crystal & method & remark & result \\
\hline
melt-quenched amorphous Ge14Si14As55S17 (at.%) & ML-r2SCAN+D3 & a learned potential made the glass & estimated gap without tail states 1.44 eV \\
tetragonal SmSF(001)/orthorhombic Ca3SiO(100) interface & ML-r2SCAN+rVV10 & this method failed a lab check & work of separation 0.77 J/m² \\